Surrogate-model predictions

With ML-predicted HSE06 hybrid DFT, we obtain for Mg on Mo's site next to Nb on Mo's site in 2H-MoS2 (P63/mmc) a pairing energy ((Mg_Mo-Nb_Mo)^- from Mg_Mo^0 + Nb_Mo^-, isolated defects minus complex) of 0.22 eV.

With estimated HSE06 hybrid DFT, we obtain for a Cl interstitial defect next to a Co interstitial defect in Si a pairing energy (EF at midgap, isolated defects minus complex) of 0.01 eV.

With surrogate HSE06 hybrid DFT, we obtain for W on C's site next to interstitial O in 4H-SiC (P63mc) a pairing energy (neutral pair from neutral constituents, isolated defects minus complex) of 2.07 eV.

Calculations on As on N's site next to Ga on N's site in wurtzite AlN (P63mc) with surrogate HSE06 hybrid DFT yield a pairing energy ((As_N-Ga_N)^3+ from As_N^+ + Ga_N^2+, isolated defects minus complex) of 0.94 eV.

With surrogate HSE06 hybrid DFT, we obtain for a substitutional K impurity at the Zn site next to a substitutional P impurity at the Te site in ZnTe a pairing energy ((K_Zn-P_Te)^- from K_Zn^0 + P_Te^-, isolated defects minus complex) of 0.44 eV.

With ML-predicted HSE06 hybrid DFT, we obtain for a substitutional C impurity at the O site next to a Co interstitial defect in tetragonal rutile SnO2 a pairing energy ((C_O-Co_i)^+ from C_O^0 + Co_i^+, isolated defects minus complex) of 1.68 eV.

Calculations on a substitutional Mo impurity at the Ga site next to a Li interstitial defect in GaN with ML-HSE06 hybrid DFT yield a pairing energy ((Mo_Ga-Li_i)^3+ from Mo_Ga^2+ + Li_i^+, isolated defects minus complex) of -0.83 eV.

With ML-predicted HSE06 hybrid DFT, we obtain for Mg on Si's site next to interstitial vanadium (V, which isn't a vacancy) in β-Si3N4 (P63/m) a pairing energy (neutral pair from neutral constituents, isolated defects minus complex) of 7.08 eV.